Learned estimates of DFT results for known or invented materials (not simulated directly).

1. R3m MoS2(0001) on Pnnm OsAs2(001): ML-r2SCAN+rVV10 with HSE06 band edges valence band lineup (MoS2 measured from OsAs2) -0.19 eV
2. Pb3S5Si (Pnma, #62), Cl_S: an ML model of the study of a defect (r2SCAN+rVV10, against HSE06's band edges) (remark: further charges may be stable) defect formation energy at mid-gap under the most favorable growth conditions 0.01 eV